Estimates, from a fitted model

ML-estimated elastic constant C33 [gigapascals]
AlZr2Ni: 160
RbNiI₃ (space group P6₃/mmc, no. 194): 36
TiCoGa: 190
NaCsWO₄: 47
HoNi₂Al₂C: 230
NiBr₆Pt: 46
Ba₂ReO₄: 190
F₂: 11
Gd₄Si₅O₁₆: 220
CdHF: 74